Estimates, from a fitted model

For each compound: ML-estimated energy gap [eV]; ML-estimated bulk modulus [GPa]; ML-estimated Young's modulus [GPa]
AsB5O8(OH)2 is 5.16 39 65
CsZn0.46W1.54O6 is 3.79 56 71
AlInO3 is 4.30 210 268
Pd0.8Li0.2O2 is 1.04 120 130
C2/c AuPO4 is 2.66 27 44.3
CeCl0.9I0.1O is 3.08 75 95
Ba5H3N4SCl3 is 2.73 35 38.0
FeIn(SeO3)3 is 2.83 44 63